Estimated by a model fitted to DFT

Compound, Theory, Ideal work of separation (W_sep) [J/m^2]
Ti2GaN(0001) (P63/mmc) grown on Ti2O3(01-12) (R-3c), ML-r²SCAN+rVV10, 2.66
TiAl(101) (P4/mmm) grown on Ca(110) (Fm-3m), ML-r²SCAN+rVV10, 1.62